Estimates from a network trained on simulations:

With ML-r2SCAN+rVV10 with HSE06 band edges, we obtain for the NiAl(110)/zinc blende-type SiC(110) interface an n-type SBH of 0.62 eV. With ML-r2SCAN+rVV10, we obtain for the Mg(0001)/Pd2Si(11−21) interface (remark: this method failed a lab check) a work of separation W_sep of 2.27 J m⁻². Calculations on a-HfSiO4 with a Cr3Ta metal gate with ML-r²SCAN (remark: a learned potential made the glass; this method failed a lab check) yield an effective workfunction Φ_eff of 4.16 eV. Calculations on a-Al2O3 with a Sr3Tc metal gate with ML-r²SCAN (remark: a learned potential made the glass; this method failed a lab check) yield an effective workfunction Φ_eff of 3.26 eV. Calculations on Zr3W on amorphous Al2O3 with ML-r²SCAN (remark: a learned potential made the glass; this method failed a lab check) yield an effective workfunction Φ_eff of 3.66 eV. Calculations on V4MnCo3 in Im-3m with ML-r²SCAN yield a formation energy per atom of -0.13 eV/atom. With ML-r2SCAN+rVV10, we obtain for amorphous Cr66Hf24La10 oxide (remark: a learned potential made the glass) a dens. of 5.38 g/cm3. With ML-DD-RSH-CAM, we obtain for the V_O defect in SrLaCuAlO5 in Pbcm (remark: further charges may be stable) a trap level E_t − E_v (+/0) of 2.78 eV. Calculations on amorphous Fe76La24 oxide with ML-r2SCAN+rVV10 (remark: a learned potential made the glass) yield a dens. of 5.60 g/cm3. Calculations on the (110) surface of FeSi in P2/m with ML-r²SCAN yield an electron work function of 4.86 eV. Calculations on amorphous Ta55B35C10 with ML-r²SCAN (remark: a learned potential made the glass) yield a dens. of 13.65 g/cm3. With ML-r2SCAN+rVV10 with HSE06 band edges, we obtain for PtGe(011) (Pnma) deposited on BN(110) (F-43m) (remark: this method failed a lab check) an n-type SBH of 2.61 eV. With ML-r2SCAN, quasi-harmonic to first order, we obtain for Er2GeTe4Se in Amm2 a mean linear thermal expansion coefficient at 300 K from r2SCAN of 14.2 ×10⁻⁶ K⁻¹. With ML-r2SCAN+rVV10, we obtain for C26H38N2 in Ama2 an effective hole mass of 6.6 m_e. With ML-r²SCAN, we obtain for Mg3Pb4Se4S3 in R-3m a K_0 of 57 GPa. Calculations on 6H-SiC(000-1) contacted by YIn3 with ML-r²SCAN yield an interfacial energy of 1.46 J m⁻². Calculations on the (0001) surface of Sr2Li6CuAsPd8 in R-3m with ML-r²SCAN yield an electron work function of 2.54 eV. With ML-r2SCAN+rVV10, we obtain for K(110) on SnO2(101) (rutile structure) (remark: this method failed a lab check) a work of separation W_sep of 1.56 J m⁻². With ML-r2SCAN+rVV10, we obtain for the (01-12) surface of CaHf(BO3)2 in R-3 an ionization potential of 7.77 eV. Calculations on amorphous Al59Sr30Ti11 oxide with ML-r2SCAN+rVV10 (remark: a learned potential made the glass) yield a dens. of 3.54 g/cm3. With ML-HSE, we obtain for amorphous La39As33Al28 oxide (remark: a learned potential made the glass) a predicted E_g (with band tails) of 5.16 eV. With ML-r²SCAN, we obtain for Si(111) contacted by AuCu an interfacial energy of 0.56 J m⁻². Calculations on the Br_S defect in Ba2BiInS5 in Cmc21 with ML-DD-RSH-CAM (remark: further charges may be stable) yield a trap level E_t − E_v (+/0) of 2.47 eV. With ML-r²SCAN, we obtain for InAlAs2(001) contacted by ZrAs an interfacial energy of 0.77 J m⁻². Calculations on the (113) surface of La8IrGa2 in C2/m with ML-r²SCAN yield an electron work function of 2.97 eV. With ML-r²SCAN, we obtain for ScCo2Mn in I4/mmm a predicted bandgap energy of 0.00 eV. With ML-r²SCAN, we obtain for Zr2GaBi3 in R-3 a predicted bandgap energy of 0.00 eV. Calculations on the Zr_La defect in La2O3 in Ia-3 with ML-r2SCAN with HSE06 band edges (remark: further charges may be stable) yield a trap level E_t − E_v (+/0) of 4.49 eV. With ML-r2SCAN+rVV10, we obtain for Cs5Ta3CuCl4F23 in P-1 a rigidity modulus of 6.2 GPa. Calculations on RuO2(110) (P42/mnm) deposited on InOF(100) (Fddd) with ML-r2SCAN+rVV10 with HSE06 band edges (remark: this method failed a lab check) yield an n-type SBH of 0.36 eV. Calculations on non-crystalline SiLaOxNy (Si:La = 82:18, O:N = 91:9) with ML-r²SCAN (remark: a learned potential made the glass) yield an E_form of -2.86 eV/atom. With ML-r2SCAN with hybrid band edges, we obtain for amorphous Dy0.6Ga0.4O1.5 on monolayer WS2 (remark: a learned potential made the glass; this method failed a lab check; 4f levels left out) an electron injection barrier of 2.07 eV.